Machine-learning estimates, not calculations

estimated HSE06 gives S on C's site next to interstitial Li in 4H-SiC (space group P63mc) a pair binding energy (S_C(0) + Li_i(+1) → S_C–Li_i(+1)) of 1.13 eV.
surrogate HSE06 gives Na at a Ge site beside an As_O substitution in α-quartz GeO2 (space group P3121) a binding energy of the complex formed via As_O(+1) + Na_Ge(0) → As_O–Na_Ge(+1) of 5.98 eV.
ML-estimated HSE06 gives a single N atom replacing O paired with O at an interstitial site at nearest-neighbour distance in monoclinic ZrO2 (space group P21/c) an energy gain upon N_O(+4) + O_i(+1) → N_O–O_i(+5) of 1.87 eV.
ML-estimated HSE06 predicts that the Mo_Al-Zr_Al complex in wurtzite AlN has a binding energy for E_F pinned at the conduction band's bottom of 1.16 eV.
ML-estimated HSE06 gives B on Mo's site next to P on S's site in 2H-MoS2 (space group P63/mmc) a binding energy (positive if they attract) (B_Mo(0) + P_S(-1) + h⁺ → B_Mo–P_S(0)) of 1.21 eV.
ML-estimated HSE06 gives B on Hf's site next to Lu on Hf's site in monoclinic HfO2 a reaction energy gain for B_Hf(-1) + Lu_Hf(-1) → B_Hf–Lu_Hf(-2) of 0.16 eV.
ML-predicted HSE06 gives the In_Ga-Mo_Ga pair in β-Ga2O3 (space group C2/m) a binding energy, neutral complex from neutral partners of 0 eV.
surrogate HSE06 gives La on Ga's site next to a vacancy of As in zinc-blende GaAs (space group F-43m) a binding energy evaluated at mid-gap of 1.07 eV.
ML-predicted HSE06 predicts that substitutional Nb on the Ti site adjacent to Ba substituting for Ti in rutile TiO2 (space group P42/mnm) has a binding energy of the +1 complex of 0.09 eV.
estimated HSE06 gives Be on Ti's site next to Sc on Ti's site in tetragonal SrTiO3 a fixed-charge binding energy (q = 0) of 0.43 eV.
estimated HSE06 predicts that an extra Cr atom between lattice sites next to W at a site normally held by Hf in Hf0.5Zr0.5O2 in hafnia's polar orthorhombic form, with Hf and Zr in alternate (001) planes has a binding energy of the pair in charge state -3 of 1.26 eV.
estimated HSE06 predicts that the Mn-on-B substitution with the In-on-B substitution as its nearest neighbour in c-BN has a binding energy (positive if they attract) (In_B(0) + Mn_B(0) → In_B–Mn_B(0)) of 0.25 eV.
estimated HSE06 predicts that an extra Ni atom between lattice sites and Hf on the Ga sublattice side by side in wurtzite GaN (space group P63mc) has a binding energy with pair and constituents neutral of 0.15 eV.
ML-estimated HSE06 predicts that an As_O substitution next to an O_i interstitial in bixbyite Sc2O3 has a defect-pair binding energy for As_O(+1) + O_i(-2) → As_O–O_i(-1) of 1.96 eV.
surrogate HSE06 predicts that Cu occupying one Zn site paired with the Ti_Zn substitutional defect at nearest-neighbour distance in wurtzite ZnO has a binding energy evaluated at the valence band's top of -0.03 eV.
ML-HSE06 predicts that the nearest-neighbour configuration of P substituting for Ga and Na occupying one Ga site in CuAu-type InGaAs2 (an ordered alloy) has a binding energy in the neutral charge state of 2.06 eV.